A vacant P site (Vac_P) in monoclinic ZnSiAsP (space group Cc, #9) was studied in ML-DFT-HSE06 (remark: further charges may be stable), where its acceptor level (−/0) above Ev equals 0.99 eV.